ML estimates for known or invented materials.

Crystal  Symmetry  Method  ε_∞
Rb4Na2Fe2O5  C2/m, monoclinic  ML-HSE06  3.1